Machine-learning estimates, not calculations

[ML-estimated r2SCAN+rVV10] P63/mmc Ti(0001) on I41/amd WB(112): work of interfacial separation = 5.2 J/m2
[ML-estimated r2SCAN+rVV10] Ti(0001)/ThRh3(111): work of interfacial separation = 5 J/m2
[ML-estimated r2SCAN+rVV10] P4/mbm V3B2(201) on Fm-3m RbH(110) (remark: this method failed a lab check: work of separation): work of interfacial separation = 1.4 J/m2
[ML-estimated r2SCAN+rVV10] Al(110)/SnSe2(0001) (remark: this method failed a lab check: work of separation): work of interfacial separation = 1.7 J/m2
[ML-estimated r2SCAN+rVV10] Mo3Si(100)/LaRu2(100): work of interfacial separation = 4.4 J/m2
[ML-estimated r2SCAN+rVV10] Y3Ge5(001)/Sn(110): work of interfacial separation = 1.3 J/m2
[ML-estimated r2SCAN+rVV10] P63/mmc Hf(0001) on P41212 SiO2(101) (remark: this method failed a lab check: work of separation): work of interfacial separation = 3 J/m2
[ML-estimated r2SCAN+rVV10] Pm-3m SrTl(110) on P-4m2 HgCdTe2(100) [zincblende (110)] (remark: this method failed a lab check: work of separation): work of interfacial separation = 1.2 J/m2
[ML-estimated r2SCAN+rVV10] PaAs(100)/orthorhombic SrZrO3(010) (remark: this method failed a lab check: work of separation): work of interfacial separation = 2 J/m2
[ML-estimated r2SCAN+rVV10] Nb5Si3(110)/Tc(10-10): work of interfacial separation = 4.8 J/m2
[ML-estimated r2SCAN+rVV10] MgAg(100)/Co2Si(100): work of interfacial separation = 3.2 J/m2
[ML-estimated r2SCAN+rVV10] I4/mmm TiH2(101) on R3m KNO3(11-20) (remark: this method failed a lab check: work of separation): work of interfacial separation = 0.9 J/m2